Crystal & Functional & Remark & Formation energy E$_{f}$ [eV atom⁻¹] \\
\hline
amorphous Co56Al19P25 & ML-r²SCAN & a learned potential made the glass & -0.30 \\
Fe$_{47}$B$_{18}$Mo$_{35}$ amorphous alloy & ML-r²SCAN & a learned potential made the glass & 0.13 \\
amorphous 96.4GeO$_{2}$–3.6Ta$_{2}$O$_{5}$ (mol%) & ML-r2SCAN+rVV10 & a learned potential made the glass & -1.82 \\
Co$_{83}$B$_{17}$ amorphous alloy (2.583 g/cc) & ML-r2SCAN+rVV10 & a learned potential made the glass & 0.24 \\
amorphous W75B25 oxynitride with 52% N & ML-r2SCAN+rVV10 & a learned potential made the glass & -1.40 \\
amorphous Al70Sc21Y9 oxynitride with 46% N & ML-r2SCAN+rVV10 & a learned potential made the glass & -2.47 \\
amorphous 23.5Ga$_{2}$O$_{3}$–37SnO$_{2}$–23.5WO$_{3}$–16ZnO (mol%) & ML-r2SCAN+rVV10 & a learned potential made the glass & -1.93 \\
amorphous Mg71N17Ca12 oxide & ML-r2SCAN+rVV10 & a learned potential made the glass & -2.74 \\